Machine-learning estimates, not calculations

1. Pm-3m CoAl(100) on P4/nmm ZrS(001): ML-predicted r²SCAN+rVV10 separation work 3.06 J/m²
2. CsCl-type SmRh(100) grown on tetragonal TaAs(101): ML-predicted r²SCAN+rVV10 separation work 3.82 J/m²
3. R-3m Bi3Se4(0001) on P21/c Ba2Bi2O5(10-1): ML-predicted r²SCAN+rVV10 (remark: this method failed a lab check: work of separation) separation work 0.27 J/m²
4. Pnma NaMgF3(101) on Cmc21 Ge2ON2(110): ML-predicted r²SCAN+rVV10 separation work 1.29 J/m²
5. cubic Sc3InN(100) grown on tetragonal MgF2(110): ML-predicted r²SCAN+rVV10 (remark: this method failed a lab check: work of separation) separation work 0.83 J/m²
6. Pm-3m YPd3(111) on I4/mmm Pt2Si(112): ML-predicted r²SCAN+rVV10 separation work 3.14 J/m²
7. bcc Cr(111) grown on hexagonal SrCuAs(0001): ML-predicted r²SCAN+rVV10 (remark: this method failed a lab check: work of separation) separation work 1.7 J/m²
8. P63/mmc Mo2GaC(10-12) on I4/mmm MoSi2(101): ML-predicted r²SCAN+rVV10 separation work 2.76 J/m²
9. Fm-3m Pd(100) on Fm-3m Co2MnAl(111): ML-predicted r²SCAN+rVV10 separation work 4.73 J/m²
10. orthorhombic Ag3Sn(021) grown on β-Mo2N(101): ML-predicted r²SCAN+rVV10 separation work 3.32 J/m²
11. monoclinic Pt3Si(10-1) grown on orthorhombic CoGe2(201): ML-predicted r²SCAN+rVV10 separation work 2.61 J/m²
12. 1T-PdTe2(0001) grown on hexagonal VB2(10-12): ML-predicted r²SCAN+rVV10 separation work 2.13 J/m²
13. hexagonal Ru7B3(10-10) grown on tetragonal NbAs(103): ML-predicted r²SCAN+rVV10 separation work 3.08 J/m²
14. P-62m TaN(10-10) on Pnma Li3PO4(100): ML-predicted r²SCAN+rVV10 (remark: this method failed a lab check: work of separation) separation work 1.28 J/m²
15. P63/mmc Mo2GaC(10-12) on P42/mnm TiO2(100): ML-predicted r²SCAN+rVV10 (remark: this method failed a lab check: work of separation) separation work 1.5 J/m²
16. B2 HoRh(110) grown on orthorhombic BaPd(010): ML-predicted r²SCAN+rVV10 separation work 1.32 J/m²
17. P6222 NbGe2(10-10) on R-3c AlF3(11-20): ML-predicted r²SCAN+rVV10 (remark: this method failed a lab check: work of separation) separation work 0.92 J/m²
18. Pm-3m LaPb3(110) on P6/mmm LaZn5(11-21): ML-predicted r²SCAN+rVV10 separation work 1.65 J/m²
19. orthorhombic YGe3(010) grown on orthorhombic BaZnF4(110): ML-predicted r²SCAN+rVV10 (remark: this method failed a lab check: work of separation) separation work 2.06 J/m²
20. CsCl-type ThTe(100) grown on orthorhombic In4Se3(010): ML-predicted r²SCAN+rVV10 (remark: this method failed a lab check: work of separation) separation work 1.85 J/m²
21. Ru(0001) deposited on NiGe(011): ML-predicted r²SCAN+rVV10 (remark: this method has passed no lab check, and failed one on pairs that react) ideal work of separation (W_sep) 3.21 J/m²
22. Ruddlesden-Popper Ba2ZrS4(110) grown on tetragonal Ba2ZnN2(110): ML-predicted r²SCAN+rVV10 separation work 0.81 J/m²
23. cubic TaN(100) grown on chalcopyrite-type CuPN2(101): ML-predicted r²SCAN+rVV10 (remark: this method failed a lab check: work of separation) separation work 2.41 J/m²
24. MAX-phase Zr2InN(0001) grown on rhombohedral KNdTe2(10-11): ML-predicted r²SCAN+rVV10 (remark: this method failed a lab check: work of separation) separation work 1.14 J/m²